ML estimates (not first-principles results)

[ML-r²SCAN+rVV10] Cs3Tb2Br9 [R-3c, rhombohedral]: mean vibrational frequency = 86 cm-1